Machine-learning estimates, not calculations

When interstitial Li next to interstitial O in monoclinic HfO2 (space group P21/c) is calculated with ML-estimated hybrid DFT (HSE06), the binding energy of the complex (Li_i^{+1} + O_i^{-2} → (Li_i–O_i)^{-1}, positive means attraction) is 0.98 eV.

We ran ML-predicted hybrid DFT (HSE06) on Re interstitial migration in zircon-type ZrSiO4 (space group No. 141) (3+ charge state) and found that its migration barrier is 1.27 eV.

When N_O–Te_O in HfZrO4 (space group No. 7) (ordered alloy phase) is calculated with ML-hybrid DFT (HSE06), the binding energy of the complex (N_O^{+3} + Te_O^{+4} → (N_O–Te_O)^{+7}, positive means attraction) is 0.25 eV.

When Ag on In's site next to As on Ga's site in InGaZnO4 (space group P2/m) (an ordered alloy) is calculated with ML-predicted hybrid DFT (HSE06) (remark: shallow levels aren't counted), the (0/+1) CTL below the CBM is 2.15 eV.

We ran ML-predicted hybrid DFT (HSE06) on Na_Si–Li_i in α-quartz SiO2 (remark: shallow levels aren't counted) and found that its (+1/+2) CTL below the CBM is 7.44 eV.

We ran surrogate hybrid DFT (HSE06) on C on N's site next to K on B's site in h-BN (space group P63/mmc) (remark: shallow levels aren't counted) and found that its (0/+1) CTL above the VBM is 2 eV.

We ran estimated hybrid DFT (HSE06) on Si incorporated on the Al sublattice neighboring the vanadium interstitial in w-AlN and found that its binding energy of the complex (Si_Al^{+1} + vanadium_i^{+1} → (Si_Al–vanadium_i)^{+2}, positive means attraction) is -0.39 eV.

We ran ML-hybrid DFT (HSE06) on Fe_Ga–Sr_Ga in monoclinic Ga2O3 and found that its binding energy of the complex (Fe_Ga^{+1} + Sr_Ga^{0} → (Fe_Ga–Sr_Ga)^{+1}, positive means attraction) is 0.55 eV.